Q: What does ML-r2SCAN+rVV10 give for Ir(001) on LaAlO3(10−14) (rhombohedral perovskite structure) (remark: this method failed a lab check)?
A: The interfacial work of separation is 1.76 J/m^2.

Q: What does ML-r2SCAN+rVV10 give for a film of Ti(0001) on CaAl4O7(100) (remark: this method failed a lab check)?
A: The interfacial work of separation is 1.68 J/m^2.